Machine-learning estimates, not calculations

| Compound | Space group | System | Method | Remark | +5/+4 charge-state transition energy above the VBM [eV] |
|---|---|---|---|---|---|
| cubic Y2O3 | Ia-3 | As_O-Ca_Y pair | ML-estimated HSE06 | shallow levels aren't counted | 0.04 |